Estimated by a model fitted to DFT

## corundum (aluminum oxide), nearest-neighbor Sn_Al–Sr_Al pair
ML-HSE results
binding energy (positive if they attract) (Sn_Al(+1) + Sr_Al(0) → Sn_Al–Sr_Al(+1)): 0.31 eV

## zinc-blende SiGe (space group F-43m), Sn on Ge's site next to interstitial Mn, an ordered alloy
ML-predicted HSE results
binding energy (positive if they attract) (between neutral defects): 0.1 eV